compound & space group & method & highest plasma frequency [eV] \\
\hline
SrGa$_{4}$Ge$_{4}$ & P4$_{2}$/n & ML-r2SCAN & 3.4 \\
Au$_{5}$In$_{6}$ & C2/m & ML-r²SCAN+rVV10 & 6.4 \\
SrPd$_{6}$As$_{2}$ & P4/mmm & ML-r2SCAN & 4.1 \\
YAuIn & Pnma & ML-r2SCAN & 4.8 \\
Cu$_{3}$Ru$_{2}$Zn$_{4}$ & P6$_{3}$/mmc & ML-r2SCAN & 4.4 \\
CaNiAgSn & Cmmm & ML-r2SCAN & 5.4 \\
Y2TaMgSi2 & P-4m2 & ML-r2SCAN & 3.1 \\
SrSc$_{4}$GaCuRh$_{4}$ & P$\bar{3}$1m & ML-r2SCAN & 3.3 \\